Wherever a method is named below, the value is a machine-learned estimate of what it would give, not a calculation or measurement. Some random noise has been added.

For the Zr interstitial placed at the Y3Si5-on-Ge(001) interface (remark: an idealized interface), we find the ML-r2SCAN interface segregation energy (lowest-energy interface site minus semiconductor bulk site) to be -0.8 eV.
Next is interstitial W where Au2Ga meets Si(110) (remark: an idealized interface), where ML-r2SCAN puts the segregation energy (energy change on moving the dopant from inside the semiconductor to its most stable interface site) at -1.9 eV.
The interface segregation energy (lowest-energy interface site minus semiconductor bulk site) that ML-r2SCAN assigns to one H atom in an interstitial position where TiPt3 (relaxed from COD 1539263) meets Si(110) (remark: an idealized interface) is about -0.9 eV.
For the interfacial segregation energy (energy at the preferred interface site, taking the semiconductor interior as zero) of a single Li interstitial at the interface of CuS2 (relaxed from COD 9000742) on Si(001) (remark: an idealized interface), ML-r2SCAN yields -1.5 eV.
In this work, the best-site segregation energy for In substituting for Si at an interface site in the Au/Si(110) stack (remark: an idealized interface) at the ML-r2SCAN level is -1.4 eV.
Method: ML-r2SCAN; property: dopant segregation energy (best interface site relative to the semiconductor interior, negative if the interface is preferred); structure: YGe on Si(110) with Al on the Si sublattice at the interface (remark: an idealized interface); value: -1.2 eV.
